Calculated results with some random noise added

According to approximate HSE06, Ba on Hf's site next to Sn on Hf's site in m-HfO2 (remark: the host may rearrange around Ba_Hf–Sn_Hf(0); the host may rearrange around Ba_Hf(0)) has a neutral complex dissociation energy of 0.72 eV.